Surrogate-model predictions for real and hypothetical materials

Formula, Space group, Case, Functional, Formation energy [eV]
β-Gd2B4O9, -, "V_O^0, O-rich chemical potentials", ML-r2SCAN+U, 6.13
Nd2Tm2Be15Se3S18, "P42/m, no. 84", "V_Be^0, Be-rich chemical potentials", ML-r²SCAN, 3.33
VFe3B4, "Pmm2, no. 25", "Vac_Fe^0, Fe-rich chemical potentials", ML-r²SCAN, 1.82
AlSiGeN3, "C2/m, no. 12", "V_N^0, N-rich chemical potentials", ML-r²SCAN, 4.22
TlLaW2O8, "I-4, no. 82", "V_Tl^0, Tl-rich chemical potentials", ML-r²SCAN, 1.91
Sc6Rh2In, "Immm, no. 71", "V_Sc^0, Sc-rich chemical potentials", ML-r²SCAN, 1.91
Zr4Cd2SnGeRh4S4, "P-1, no. 2", "V_S^0, S-rich chemical potentials", ML-r2SCAN+rVV10, 3.81
ordered Hg0.5Zn0.5S, "R3m, no. 160", "V_Hg^0, Hg-rich chemical potentials", ML-r²SCAN, 1.91